Predictions of a model fitted to DFT for materials that may not exist (not first-principles results).

ML-r²SCAN run on TbMg7Pd8Al8 (space group F-43m) finished: formation energy from the elements = -0.69 eV atom⁻¹
ML-r²SCAN run on amorphous Si53Se24Ga23 (remark: a learned potential made the glass) finished: ε(0) = 14.1
ML-r²SCAN run on RbSbBi2O6 (space group Cc) finished: static εr = 22.8
ML-r²SCAN run on YTe13 (space group Fm-3c) finished: bulk modulus B0 = 28.0 GPa